Output of a DFT surrogate for known or invented materials (not first-principles results)

According to ML-r2SCAN with HSE06 band edges, V2AlC on AlN(0001) (remark: this method failed a lab check) has an n-type barrier height of 2.61 eV.
According to ML-r2SCAN+rVV10, the (010) face of LaSe3 (lanthanum selenide) [#63] has a surface energy of 0.18 J m⁻².
At the ML-r2SCAN+rVV10 level, glassy germanium-silicon-sulfur (16 at.% Ge, 29 at.% Si and 55 at.% S) (remark: a learned potential made the glass) shows a gravimetric density of 2.35 g/cm3.
At the ML-r2SCAN+rVV10 level, glassy Ta/W-doped La2O3 (16 cation % Ta and 5 cation % W) (remark: a learned potential made the glass) shows a ΔE_form of -3.56 eV/atom.
According to ML-r2SCAN meta-GGA, Yb3GaSe2 (ytterbium gallium selenide) [#139] has an electron-phonon resistivity at 300 K of 32.1 μΩ cm.
At the ML-r2SCAN+rVV10 with HSE06 band edges level, SiO2(10-10) [P3221] on top of MgPdF6(11-20) [R-3] shows a valence band step from MgPdF6 to SiO2 of 1.21 eV.
At the ML-r2SCAN meta-GGA level, LaC2 on InAs(001) shows a specific interface energy γi of -0.52 J m⁻².
According to ML-r2SCAN meta-GGA, TaIr3 on AlAs(110) has a specific interface energy γi of 1.22 J m⁻².
According to ML-r2SCAN meta-GGA, the (110) surface of Ca2MgSb2 [I4/mmm] has an ionization potential (IP) of 3.74 eV.
According to ML-r2SCAN meta-GGA, Hf2V3O8 (hafnium vanadium oxide) [#64] has an estimated bandgap energy of 0.08 eV.
According to an ML model of the study of adsorption in HSE06 (starting from r2SCAN's structures), the (0001) face of Y4MgN (yttrium magnesium nitride) [#166] has an Ead of N using HSE06 of -2.75 eV.
According to ML-r2SCAN meta-GGA, BiAlTiO5 [Pnma] has a formation energy of -2.67 eV/atom.